Estimates, from a fitted model

# ML-estimated energy gap [eV]; ML-estimated room-temperature thermal conductivity [W/(m K)]; ML-estimated melting point [K]; ML-estimated highest phonon frequency [cm⁻¹]; ML-estimated volume per atom [Å³ per atom]
GaAlTm2P4 is 1.51 3.66 1692 412 21
Na2CdSn2Te6 is 1.14 0.54 750 217 34
Ti0.9063Sn0.1007S2 (P-3m1) is 0.66 3.70 1342 383 19.5
C0.65Pt0.35 is 1.31 44.5 1520 1358 11.5
Cs2Pd1.96Zn0.04Br3Cl3 is 1.81 0.63 710 343 31
Ge0.92Si0.08C is 2.54 136 1840 867 12.0
TaRbAg2Te4 is 1.42 0.58 931 221 34
SnIn5P3Te is 0.66 2.74 990 315 29